Surrogate-model predictions

orthorhombic Si2N2O (disilicon dinitride oxide) (Cmc21), Sc-C pair (ScSi–CO)
functional: ML-estimated HSE06
binding energy (positive if they attract) (C_O(+1) + Sc_Si(+1) + h⁺ → C_O–Sc_Si(+3)): 3.01 eV

α-aluminum oxide (R-3c), vacancy-Cu pair (VAl–CuAl)
functional: ML-estimated HSE06
binding energy (positive if they attract) (between neutral defects): 0.84 eV

rhombohedral perovskite LAO, Ni-Ta pair (Ni_i–Ta_Al)
functional: ML-estimated HSE06
binding energy (positive if they attract) (Ta_Al(0) + Ni_i(0) + e⁻ → Ta_Al–Ni_i(-1)): 0.71 eV

bixbyite In2O3 (Ia-3), Sn on In's site next to Ta on In's site
functional: ML-HSE06
binding energy (positive if they attract) (Sn_In(+1) + Ta_In(+2) → Sn_In–Ta_In(+3)): -0.63 eV

B4 zinc(II) oxide, Na-C pair (NaZn–CO)
functional: surrogate HSE06
binding energy (positive if they attract) (Fermi level at mid-gap): 0.6 eV

diamond cubic Si (Fd-3m), Ag on Si's site next to B on Si's site
functional: ML-estimated HSE06
binding energy (positive if they attract) (Ag_Si(+1) + B_Si(-1) → Ag_Si–B_Si(0)): 0.64 eV

beta-gallium(III) oxide, Mn-F pair (Mn_i–F_O)
functional: surrogate HSE06
binding energy (positive if they attract) (F_O(+1) + Mn_i(+1) → F_O–Mn_i(+2)): -0.37 eV

rutile titania (P42/mnm), Be-Al pair (BeTi–AlTi)
functional: estimated HSE06
binding energy (positive if they attract) (Al_Ti(-1) + Be_Ti(0) → Al_Ti–Be_Ti(-1)): 0.43 eV

monoclinic zirconium dioxide, Ni-Ca pair (Ni_i–Ca_Zr)
functional: ML-estimated HSE06
binding energy (positive if they attract) (Ca_Zr(-2) + Ni_i(+3) → Ca_Zr–Ni_i(+1)): 1.88 eV

orthorhombic HfO2 (hafnia) (Pca21), W-Fe pair (WHf–FeHf)
functional: estimated HSE06
binding energy (positive if they attract) (between neutral defects): 2.61 eV

alpha-quartz silicon dioxide, C-B pair (C_i–B_Si)
functional: ML-estimated HSE06
binding energy (positive if they attract) (B_Si(-1) + C_i(+1) → B_Si–C_i(0)): 2.82 eV

cubic gallium(III) phosphide, F-Be pair (F_i–Be_Ga)
functional: ML-predicted HSE06
binding energy (positive if they attract) (Be_Ga(-1) + F_i(+1) → Be_Ga–F_i(0)): 1.01 eV

hexagonal germania, S-Al pair (SO–AlGe)
functional: estimated HSE06
binding energy (positive if they attract) (Fermi level at the host's own trapped hole's level): 3.17 eV

zincblende zinc(II) selenide, Fe-Y pair (Fe_i–Y_Zn)
functional: surrogate HSE06
binding energy (positive if they attract) (between neutral defects): 0.17 eV

InGaZnO4 (P2/m), Ca on Zn's site next to Y on In's site, an ordered alloy
functional: estimated HSE06
binding energy (positive if they attract) (between neutral defects): 0.03 eV

hafnon (hafnium orthosilicate), W-Cd pair (WSi–CdSi)
functional: ML-estimated HSE06
binding energy (positive if they attract) (Cd_Si(-2) + W_Si(+1) → Cd_Si–W_Si(-1)): 0.73 eV

4H-SiC (P63mc), Sn on Si's site next to interstitial C
functional: estimated HSE06
binding energy (positive if they attract) (Sn_Si(0) + C_i(0) → Sn_Si–C_i(0)): -0.09 eV

zinc-blende SiGe (F-43m), B on Si's site next to Co on Ge's site, an ordered alloy
functional: ML-predicted HSE06
binding energy (positive if they attract) (between neutral defects): 0.64 eV

HfZrO4 (Pc), Mg on Zr's site next to a vacancy of Hf, an ordered alloy
functional: ML-predicted HSE06
binding energy (positive if they attract) (Mg_Zr(-2) + v_Hf(-2) → Mg_Zr–v_Hf(-4)): -0.02 eV

A-lanthana, Si-Al pair (SiLa–AlLa)
functional: surrogate HSE06
binding energy (positive if they attract) (between neutral defects): 0.21 eV

wurtzite AlN (P63mc), Si on Al's site next to interstitial Cr
functional: surrogate HSE06
binding energy (positive if they attract) (Si_Al(+1) + Cr_i(+3) → Si_Al–Cr_i(+4)): -1.67 eV

alpha-gallium(III) nitride, Si-Ge pair (SiN–GeGa)
functional: ML-predicted HSE06
binding energy (positive if they attract) (Ge_Ga(+1) + Si_N(+1) → Ge_Ga–Si_N(+2)): -0.09 eV

zincblende cadmium telluride, Fe-Cl pair (Fe_i–Cl_Te)
functional: ML-estimated HSE06
binding energy (positive if they attract) (between neutral defects): 0.24 eV

cubic C (carbon) (Fd-3m), Te-Be pair (TeC–BeC)
functional: ML-estimated HSE06
binding energy (positive if they attract) (Be_C(0) + Te_C(+2) → Be_C–Te_C(+2)): 4.11 eV

zinc-blende GaAs (F-43m), Ge on Ga's site next to interstitial O
functional: surrogate HSE06
binding energy (positive if they attract) (Ge_Ga(+1) + O_i(0) → Ge_Ga–O_i(+1)): 0.08 eV

h-BN (P63/mmc), Cl on N's site next to a vacancy of N
functional: surrogate HSE06
binding energy (positive if they attract) (Cl_N(0) + v_N(0) → Cl_N–v_N(0)): 2.21 eV

rutile stannic oxide, Cu-C pair (Cu_i–C_O)
functional: estimated HSE06
binding energy (positive if they attract) (C_O(-1) + Cu_i(+1) → C_O–Cu_i(0)): 1.29 eV

CuAu-I ordered GaInAs2, B-B pair (BIn–BIn), alloy with ordered site occupancy
functional: ML-estimated HSE06
binding energy (positive if they attract) (B_In(0) + B_In(0) → B_In–B_In(0)): -0.26 eV